Estimated by a model fitted to DFT

compound & method & remark & work of separation [J m-2] \\
\hline
Ti$_3$AlN (100) [Pm$\bar{3}$m] covered by ScPt$_3$ (110) [Pm$\bar{3}$m] & ML-estimated r2SCAN+rVV10 & - & 4.98 \\
SnSe (100) [Pnma] covered by TaB (001) [Cmcm] & ML-estimated r2SCAN+rVV10 & this method failed a lab check: work of separation & 1.85 \\
Mo (100) [Im$\bar{3}$m] covered by Zr (0001) [P6$_3$/mmc] & ML-estimated r2SCAN+rVV10 & - & 4.81 \\
SrO (100) [Fm$\bar{3}$m] covered by TbZn (110) [Pm$\bar{3}$m] & ML-estimated r2SCAN+rVV10 & this method failed a lab check: work of separation & 1.02 \\
Nb$_4$O$_5$ (100) [P4$_2$/nmc] covered by FeCo (110) [Pm$\bar{3}$m] & ML-estimated r2SCAN+rVV10 & - & 3.53 \\
Cmcm CrB(021) on P6/mmm YSi2(10-11) & ML-estimated r2SCAN+rVV10 & - & 3.67 \\